Calculated results with some random noise added

According to approximate HSE06, Ga substituting for Zr as a nearest neighbour of La occupying one Zr site in monoclinic ZrO2 has an energy lowering upon pairing, Ga_Zr(-1) + La_Zr(-1) → Ga_Zr–La_Zr(-2) of 0.6 eV. At the approximate HSE06 level, the Ti_Hf-V_O complex in monoclinic HfO2 shows a transition level above valence band (+2/+1) of 3 eV. According to approximate HSE06, B on Al's site next to Be on Al's site in wurtzite AlN (P63mc) has a binding energy when E_F lies at mid-gap of -0.02 eV. According to approximate HSE06, a complex of manganese replacing a gallium atom and oxygen in place of one nitrogen atom in alpha-GaN has a location of ε(+2/+1) above the valence band edge of 0.28 eV. According to approximate HSE06, the V_Hf-H_i pair in zircon-type HfSiO4 (remark: v_Hf(-4) may not be converged) has a binding energy (positive if they attract) (v_Hf(-4) + H_i(+1) → v_Hf–H_i(-3)) of 3.53 eV. According to approximate HSE06, W occupying one Hf site paired with a single N atom replacing O at nearest-neighbour distance in HfZrO4 (Pc) (an ordered alloy) (remark: N_O–W_Hf(+5) may not be converged; a level of N_O–W_Hf may be missing) has a binding energy of the complex formed via N_O(+3) + W_Hf(+2) → N_O–W_Hf(+5) of -0.43 eV. At the approximate HSE06 level, substitutional In on the Ga sublattice beside C on the As site in zinc-blende GaAs shows an equilibrium binding energy at mid-gap of 0.29 eV. At the approximate HSE06 level, the first-neighbour pair formed by the Cl-on-C substitution and substitutional Sc on the Si site in 4H-SiC (P63mc) shows a CBM-referenced depth of ε(0/-1) of 0.25 eV. According to approximate r2SCAN, Ni-site In with an adjacent Ni vacancy in Ni (fcc) has a rate-limiting migration barrier (in all three dimensions) of 1.41 eV. According to approximate HSE06, the Hf_Al substitutional defect next to Mg occupying one Al site in θ-Al2O3 has a neutral complex dissociation energy of 5.34 eV. At the approximate HSE06 level, substitutional Al on the Si sublattice next to a Na_i interstitial in alpha-quartz SiO2 shows a binding energy for Al_Si(0) + Na_i(+1) → Al_Si–Na_i(+1) of 0.19 eV. According to approximate HSE06, zinc replacing a silicon atom paired with a sodium atom at an interstitial site in silicon has a binding energy, neutral complex from neutral partners of 1.66 eV. According to approximate r2SCAN, Ti_Mg with a neighbouring V_Mg [0] in MgO (rock-salt) has a migration barrier (in all three dimensions) of 3.29 eV. At the approximate HSE06 level, the 1NN complex of a vacancy on the O sublattice with N on the O sublattice in rhombohedral LaAlO3 shows a binding energy of the complex formed via N_O(-1) + v_O(+1) → N_O–v_O(0) of 0.14 eV. According to approximate HSE06, the Sn_Al-V_Al pair [-2] in AlAs (F-43m) (zinc-blende) has an energy barrier for diffusion (excluding formation) (in all three dimensions) of 2.01 eV. At the approximate HSE06 level, a complex of F substituting for O and a Ti atom occupying a Ga site in β-Ga2O3 (C2/m) shows a binding energy (positive if they attract) (F_O(+1) + Ti_Ga(0) → F_O–Ti_Ga(+1)) of 0.05 eV. At the approximate HSE06 level, substitutional S on the O site adjacent to Cl on the O sublattice in wurtzite ZnO (P63mc) shows a pair binding energy for a Fermi level at the conduction band's bottom of 0.15 eV. According to approximate HSE06, a single N atom replacing S as a nearest neighbour of substitutional Ta on the W site in 2H-WS2 (P63/mmc) has a 0/-1 level below the conduction band minimum of 1.08 eV. According to approximate HSE06, B on Si's site next to P on Ge's site in zinc-blende SiGe (an ordered alloy) (remark: B_Si–P_Ge(0) can rearrange into a lower defect; B_Si(-1) can rearrange into a lower defect) has a binding energy of the complex formed via B_Si(-1) + P_Ge(+1) → B_Si–P_Ge(0) of 0.23 eV. According to approximate HSE06, a nearest-neighbor pair of a Te_P substitution and a Mg atom occupying a Ga site in zinc-blende GaP (F-43m) has a pair binding energy at total charge 0 of 0.15 eV. According to approximate HSE06, Li on Zn's site next to Li on Zn's site in InGaZnO4 (P2/m) (an ordered alloy) has a binding energy (positive if they attract) (Li_Zn(-1) + Li_Zn(-1) → Li_Zn–Li_Zn(-2)) of -0.22 eV. At the approximate HSE06 level, a Na_Cu substitution paired with Na at a Cu site in Cu2O (Pn-3m) shows a binding energy with the Fermi level at mid-gap of -0.44 eV. According to approximate HSE06, mobile interstitial Ca with charge +2 in germanium has an energy barrier for diffusion (excluding formation) (in all three dimensions) of 1.5 eV. At the approximate HSE06 level, the 1NN complex of F at a site normally held by O with one Ge atom in place of a host Y atom in bixbyite Y2O3 (remark: some electrons of F_O–Ge_Y(-4) may be the host's own; the host may rearrange around F_O–Ge_Y(-4)) shows a -2/-4 charge-state transition energy above the VBM of 5.63 eV.